ML estimates for materials that may not exist.

ML-r2SCAN+rVV10 run on BaTe (100) covered by MnTe (0001) (remark: this method failed a lab check) finished: ideal work of separation (W_sep) = 0.28 J/m²
ML-r2SCAN+rVV10 run on NiB (111) covered by Ti5Si4 (001) (remark: this method failed a lab check) finished: ideal work of separation (W_sep) = 3.63 J/m²
ML-r2SCAN+rVV10 run on CdCN2 (11-20) covered by RbNdSe2 (10-11) (remark: this method failed a lab check) finished: ideal work of separation (W_sep) = 0.55 J/m²
ML-r2SCAN+rVV10 run on Ta3N5 (001) covered by V (100) (remark: this method failed a lab check) finished: ideal work of separation (W_sep) = 4.42 J/m²
ML-r2SCAN+rVV10 run on P63/mcm Nb5N6(10-10) on F-43m GaP(100) (remark: this method failed a lab check) finished: ideal work of separation (W_sep) = 2.56 J/m²
ML-r2SCAN+rVV10 run on ZnSe (110) covered by NiSi (001) (remark: this method failed a lab check) finished: ideal work of separation (W_sep) = 1.01 J/m²
ML-r2SCAN+rVV10 run on TlBiTe2 (0001) covered by Ge2ON2 (100) (remark: this method failed a lab check) finished: ideal work of separation (W_sep) = 1.00 J/m²
ML-r2SCAN+rVV10 run on TiO2 (110) (P42/mnm) covered by tetragonal PbTiO3 (100) (remark: this method failed a lab check) finished: ideal work of separation (W_sep) = 1.18 J/m²
ML-r2SCAN+rVV10 run on P4/ncc Sr3SiO5(101) on P63/mmc YCuO2(11-22) (remark: this method failed a lab check) finished: ideal work of separation (W_sep) = 1.77 J/m²
ML-r2SCAN+rVV10 run on BaI2 (001) covered by β-W (100) (remark: this method failed a lab check) finished: ideal work of separation (W_sep) = 1.00 J/m²
ML-r2SCAN+rVV10 run on Ba3V2O8 (01-12) covered by HfS3 (001) (remark: this method failed a lab check) finished: ideal work of separation (W_sep) = 0.31 J/m²
ML-r2SCAN+rVV10 run on CoPt (001) covered by TeO3 (01-12) (remark: this method failed a lab check) finished: ideal work of separation (W_sep) = 4.29 J/m²